formula	space group	theory	optical absorption edge at 10 μm⁻¹ (direct transitions only) [eV]
lithium scandium cobalt fluoride (Li4Sc8Co7F49)	R-3	ML-r²SCAN shifted to the HSE06 gap+SOC	5.32
Np3Na9Rb2K4S18	C2/c	ML-r²SCAN shifted to the HSE06 gap+SOC	2.23
MoCdTl2NaCl8	P1	ML-r²SCAN+U+rVV10 shifted to the HSE06 gap	4.46
AgZnGaTe3	Cm	ML-r²SCAN shifted to the HSE06 gap+SOC	2.30